Within ML-r2SCAN+rVV10 with HSE06 band edges, a P-6m2 WC(10-11)/P42/mnm GeO2(100) Schottky contact, lattice match 2 (remark: this method failed a lab check) is found to have a Schottky barrier height for electrons of 0.09 eV.
the Zr-Ta-Al-Ga compound Zr3TaAl4Ga8 in Cm was studied in ML-PBEsol + SOC, where its resistivity ρ at 300 K equals 22.1 μΩ·cm.
Within ML-DFT-r2SCAN, the Ba-Pt-Ag compound Ba3Pt4Ag4 in Immm is found to have a shear modulus of elasticity of 25.2 GPa.
Within ML-r2SCAN with HSE06's shift, 57SrO·27HfO2·16MgO glass (remark: a learned potential made the glass; this method failed a lab check) is found to have an estimated optical band gap E_g from the Tauc plot of 4.79 eV.
Rb3Ce5Tl2C10O30 in C2/m was studied in ML-r2SCAN+U, where its average electron effective mass equals 48 m0.
monolayer SnO on MoSi2(110) was studied in ML-r2SCAN+rVV10 with HSE06 band edges (remark: this method failed a lab check), where its Schottky barrier height for electrons equals 1.62 eV.
Os(0001) on CaF2(111) (fluorite structure) was studied in ML-r2SCAN+rVV10 with HSE06 band edges, where its Schottky barrier height for electrons equals 4.11 eV.
a LaZn/amorphous SiO2 gate stack was studied in ML-DFT-r2SCAN (remark: a learned potential made the glass; this method failed a lab check), where its effective work function (EWF) equals 3.16 eV.
Within ML-HSE06 + SOC, Si0.71875Ge0.28125/In0.125Al0.5625Ga0.3125As0.125Sb0.875 on In0.9375Ga0.0625P(110) (remark: this method failed a lab check) is found to have a conduction-band offset (In0.125Al0.5625Ga0.3125As0.125Sb0.875 minus Si0.71875Ge0.28125) of 0.66 eV.
Within ML-DFT-r2SCAN, Y6NaP3S2 in C2/m is found to have an estimated energy gap of 0.00 eV.
1L-GeS/Mg(0001) was studied in ML-r2SCAN+rVV10, where its ideal work of separation (unrelaxed) equals 0.69 J m⁻².
Within ML-r2SCAN+rVV10, Ba6NaLi2Ga3Te8Se4 in Pmm2 (temp. 300 K) is found to have a lattice thermal conductivity without isotope scattering of 1.05 W/m·K.
ZnTe/AlAs0.875P0.125 on GaAs(001) was studied in ML-HSE06 + SOC (remark: this method failed a lab check), where its valence-band offset (ZnTe minus AlAs0.875P0.125) equals 0.92 eV.
The (10-11) surface of Y2PtAs2 (yttrium platinum arsenide) in R-3m was studied in ML-DFT-r2SCAN, where its work function φ equals 3.46 eV.
Within ML-DFT-r2SCAN, 39.1Ga2O3·27.8Y2O3·26.1SiO2·7Ta2O5 glass (remark: a learned potential made the glass) is found to have a ΔE_form of -2.94 eV per atom.
Ge24Si36Se40 glass was studied in ML-r2SCAN+rVV10 (remark: a learned potential made the glass), where its density (d) equals 3.84 g/cc.
Si53S47 glass was studied in ML-r2SCAN+D3 (remark: a learned potential made the glass), where its ΔE_form equals -0.40 eV per atom.
Pd2AlGe (palladium aluminum germanide) in Cmce was studied in ML-DFT-r2SCAN, where its formation energy per atom equals -0.59 eV per atom.
Within ML-DFT-r2SCAN, 41.8Al2O3·42.6SiO2·15.6BaO glass (remark: a learned potential made the glass) is found to have an ε_s of 7.49.
Within ML-DFT-HSE06, a Tl_i center in thallium(III) selenide (Tl2Se3) in I41md (remark: further charges may be stable) is found to have a charge-state transition level (+1/0) referenced to the VBM of 1.06 eV.
Within an ML model of a dielectric-dependent hybrid + SOC, the junction between LaSc0.25Y0.75O3 and BiSc0.25In0.75O3, coherently strained to (001)-oriented K0.5Na0.5TaO3 (remark: this method failed a lab check) is found to have a valence-band offset (LaSc0.25Y0.75O3 minus BiSc0.25In0.75O3) of -0.91 eV.
Within ML-DD-RSH-CAM, a Ga_Se center in Ga3Si2AsSe2 in P-6m2 (remark: further charges may be stable) is found to have a charge-state transition level (0/-1) referenced to the VBM of 0.54 eV.
A V_O center in CoTeO4 in P21/c was studied in ML-DFT-HSE06 (remark: further charges may be stable), where its charge-state transition level (0/-1) referenced to the VBM equals 1.95 eV.
HfSnGe2O8 in I-4m2 (temp. 300 K) was studied in ML-DFT-r2SCAN, where its lattice thermal conductivity without isotope scattering equals 12.3 W/m·K.
Within ML-DFT-r2SCAN, amorphous Si85La15 oxynitride with 7% N (remark: a learned potential made the glass) is found to have a ΔE_form of -2.87 eV per atom.
V3SiSn in P4mm was studied in ML-DFT-r2SCAN (remark: without LO-TO splitting), where its highest phonon wavenumber at q = 0 (without LO–TO splitting) equals 403 cm⁻¹.
Within ML-DFT-r2SCAN, EuIn4Pd4Pt2Au in Cmcm is found to have an estimated energy gap of 0.00 eV.
Within ML-r2SCAN+rVV10, C83H17 glass (at.%, mass density 2.559 g cm⁻³) (remark: a learned potential made the glass) is found to have a tensile modulus of 418 GPa.
Within ML-DFT-HSE06, the (10-2) surface of BiAsSe3 in P21/m (from the bulk band edges) is found to have an ionization potential (IP) of 5.60 eV.
Within ML-r2SCAN+U and HSE06, DyTi2O5 (dysprosium titanium oxide) in Pbam is found to have a static dielectric constant ε_0 of 19.4.
Within ML-r2SCAN+rVV10, a P63/mmc Zr(0001)/Pa-3 PtP2(100) junction (remark: this method failed a lab check) is found to have a work per unit area to separate the interface into two free surfaces of 4.05 J m⁻².
1L-SnO/Nb(110) was studied in ML-r2SCAN+rVV10, where its ideal work of separation (unrelaxed) equals 1.57 J m⁻².